Approximate values from a learned model for possibly hypothetical materials (not calculations).

[ML-r²SCAN] Y2(SiN2)3 [R-3c, rhombohedral]: effective hole mass parallel to the ab plane = 2.13 m0
[ML-r2SCAN+rVV10] BaSrTeS [R3m]: effective hole mass parallel to the ab plane = 0.70 m0
[ML-r²SCAN] ordered Sr0.5Ca0.5Al2ZnS5 [P3m1, trigonal]: effective hole mass parallel to the ab plane = 0.77 m0
[ML-r2SCAN+rVV10] Fr3BrCl2 [P-3m1, trigonal]: effective hole mass parallel to the ab plane = 5.8 m0
[ML-r2SCAN+U] BaSnSi4O10 [P4/nmm]: effective hole mass parallel to the ab plane = 5.2 m0
[ML-r2SCAN+U] Y2ReO6 [P42/mnm, tetragonal]: effective hole mass parallel to the ab plane = 7.0 m0
[ML-r²SCAN] Cs3LiCr2F9 [P4bm, tetragonal]: effective hole mass parallel to the ab plane = 27.8 m0
[ML-r2SCAN+rVV10] Ag2CuVTe4 [P-42m, tetragonal]: effective hole mass parallel to the ab plane = 0.51 m0
[ML-r2SCAN+rVV10] TlMg6Se4Br5 [I4/m, tetragonal]: effective hole mass parallel to the ab plane = 1.37 m0
[ML-r²SCAN] Ta2RuPtSn2 [I-42d, tetragonal]: effective hole mass parallel to the ab plane = 0.85 m0
[ML-r2SCAN+rVV10] ordered K0.5Na0.5TlBr4 [I-4m2, tetragonal]: effective hole mass parallel to the ab plane = 3.03 m0
[ML-r²SCAN] Sr4GeSbAs3 [I-4m2]: effective hole mass parallel to the ab plane = 0.60 m0
[ML-r2SCAN+rVV10] Na2TeCl6 [R-3]: effective hole mass parallel to the ab plane = 6.5 m0
[ML-r²SCAN] YPO4 [I41/amd, tetragonal]: effective hole mass parallel to the ab plane = 2.16 m0
[ML-r2SCAN+rVV10] KCuIn2Se4 [I-4, tetragonal]: effective hole mass parallel to the ab plane = 1.26 m0
[ML-r²SCAN] Ruddlesden–Popper KLaTiO4: effective hole mass parallel to the ab plane = 2.98 m0
[ML-r2SCAN+rVV10] CsAsCl6 [R-3m, rhombohedral]: effective hole mass parallel to the ab plane = 2.25 m0
[ML-r2SCAN+rVV10] TiHTeBr [R3m, rhombohedral]: effective hole mass parallel to the ab plane = 0.71 m0
[ML-r²SCAN] KIn3(SO4)2(OH)6 [R-3m, rhombohedral]: effective hole mass parallel to the ab plane = 2.23 m0
[ML-r²SCAN] SrIn2C2 [P-3m1, trigonal]: effective hole mass parallel to the ab plane = 0.57 m0
[ML-r2SCAN+rVV10] LiGa3As2Te2 [P-4m2, tetragonal]: effective hole mass parallel to the ab plane = 0.36 m0
[ML-r2SCAN+rVV10] SrPb3Se4 [I4/mmm, tetragonal]: effective hole mass parallel to the ab plane = 0.143 m0
[ML-r2SCAN+rVV10] AlIrS3 [R-3]: effective hole mass parallel to the ab plane = 1.32 m0
[ML-r²SCAN] DyYV2O8 [I-4m2, tetragonal]: effective hole mass parallel to the ab plane = 3.8 m0